Crystal & Symmetry & Case & Functional & Remark & Result \\
\hline
ScCu$_8$Sb$_4$ & I4/mmm, #139 & - & ML-DFT-r2SCAN & - & resistivity scaling figure of merit ρλ for the best axis 19.6 ×10⁻¹⁶ Ω m² \\
Fe$_2$Ge$_{24}$C & C222, #21 & - & ML-r2SCAN shifted to the HSE06 gap & - & ideal solar conversion efficiency of a 0.5 micron thick PV cell without phonon-assisted absorption 18.5 % \\
Mn(O$_2$)F$_4$ & P$\bar{1}$, #2 & - & ML-r2SCAN+rVV10 & - & magnetic moment per atom 0.459 μB per atom \\
AgMgScS3 & Cm & - & ML-r2SCAN+rVV10 & - & high-frequency edge of the phonon DOS 412 cm^-1 \\
MoCuC & P2$_1$/c, #14 & - & ML-DFT-PBEsol & - & D$_{calc}$ 8.46 g/cm^3 \\
ordered Ti$_{0.25}$Zr$_{0.75}$O$_2$(11$\bar{1}$) slab & P$\bar{1}$, #2 & from the bulk band edges & ML-DFT-r2SCAN & - & electron affinity χ 3.73 eV \\
CaPd$_8$ & I4/mmm, #139 & - & ML-DFT-r2SCAN & - & reflectance at 633 nm 64.9 % \\
a-Zr$_{36}$Ge$_{46}$Si$_{18}$ & - & - & ML-r2SCAN+rVV10 & a learned potential made the glass & average atomic coordination 8.9 \\